Machine-learning estimates for known or invented materials (not simulated directly)

With ML-r2SCAN+U shifted to the HSE06 gap, we obtain for Cr2Co2SeSO12 in Pc an optical birefringence at 589 nm of 0.60.
Calculations on Ga2 O6 Rb1 Sb1 in No. 9 with ML-DFT-r2SCAN yield a dimensionless Fröhlich hole–phonon coupling constant of 8.7.
Calculations on Cl9 In5 Te1 in No. 14 with ML-r2SCAN+rVV10 yield a net magnetic moment μ of 0.000 μ_B/atom.
With ML-DFT-r2SCAN, we obtain for ScWMo2 in Fm-3m a dip reflectance of 50.8 %.